compound; method; remark; energy of formation [eV per atom]
amorphous Ta49La27Al24 oxide; ML-r2SCAN; a learned potential made the glass; -3.22
Si-Al-La-O glass (cation ratio Si:Al:La = 67:20:13); ML-r2SCAN; a learned potential made the glass; -3.06
arsenic-antimony-selenium glass (18 at.% As, 22 at.% Sb and 60 at.% Se); ML-r2SCAN+D3; a learned potential made the glass; -0.10
gallium-tin-antimony-tellurium-selenium glass (18 at.% Ga, 9 at.% Sn, 6 at.% Sb, 14 at.% Te and 53 at.% Se); ML-r2SCAN+D3; a learned potential made the glass; -0.32
amorphous As21S74Se5; ML-r2SCAN+D3; a learned potential made the glass; 0.02
gallium-germanium-arsenic-selenium-sulfur glass (15 at.% Ga, 26 at.% Ge, 5 at.% As, 33 at.% Se and 21 at.% S); ML-r2SCAN+D3; a learned potential made the glass; -0.32
amorphous Al49Ta25Si16Ti10 oxide; ML-r2SCAN; a learned potential made the glass; -3.03
Si18.3Mg15.4La7.9O47.3N11.1 glass; ML-r2SCAN; a learned potential made the glass; -2.72
Y-Si-Ta-O glass (cation ratio Y:Si:Ta = 49:40:11); ML-r2SCAN; a learned potential made the glass; -3.37
Si33Sc5.4O37N24.7 glass; ML-r2SCAN; a learned potential made the glass; -2.18
germanium-arsenic-sulfur glass (20 at.% Ge, 23 at.% As and 57 at.% S); ML-r2SCAN+D3; a learned potential made the glass; -0.17
gallium-germanium-antimony-sulfur glass (15 at.% Ga, 10 at.% Ge, 9 at.% Sb and 66 at.% S); ML-r2SCAN+D3; a learned potential made the glass; -0.37
amorphous Si77La23 oxide; ML-r2SCAN; a learned potential made the glass; -3.10
gallium-tellurium-sulfur glass (19 at.% Ga, 69 at.% Te and 12 at.% S); ML-r2SCAN+D3; a learned potential made the glass; -0.14
Y-Al-Si-Ta-O glass (cation ratio Y:Al:Si:Ta = 47:32:14:7); ML-r2SCAN; a learned potential made the glass; -3.42
amorphous Si9Ge5Ga5Te81; ML-r2SCAN+D3; a learned potential made the glass; 0.03